Estimated by a model fitted to DFT

* film of CuPd (110) on wolframite-type InTaO4 (010): ML-r2SCAN+rVV10 (remark: this method failed a lab check: a work of adhesion's change between two substrates) ideal work of separation 1.51 J/m²
* film of Ca (001) on rhombohedral perovskite-type LaAlO3 (10−14): ML-r2SCAN+rVV10 (remark: this method failed a lab check: a work of adhesion's change between two substrates) ideal work of separation 1.19 J/m²
* TaIr3 (110) [Pm-3m]/VIr3 (100) [Pm-3m] junction: ML-r2SCAN+rVV10 ideal work of separation 6.08 J/m²
* Ru7B3 (10-10) [P63mc]/TiSi2 (010) [Cmcm] junction: ML-r2SCAN+rVV10 ideal work of separation 4.82 J/m²
* P4/mmm NbRu(101) on R-3m B6As(10-11): ML-r2SCAN+rVV10 (remark: this method failed a lab check: work of separation) ideal work of separation 4.03 J/m²
* TaN (100) [Fm-3m]/SrCaSn (100) [Pnma] junction: ML-r2SCAN+rVV10 (remark: this method failed a lab check: work of separation) ideal work of separation 0.86 J/m²
* NiSi2 (110) [Fm-3m]/Nb5Te4 (100) [I4/m] junction: ML-r2SCAN+rVV10 ideal work of separation 0.55 J/m²
* Co (0001) [P63/mmc]/Cu2ZnGeTe4 (001) [I-4] junction: ML-r2SCAN+rVV10 (remark: this method failed a lab check: work of separation) ideal work of separation 1.98 J/m²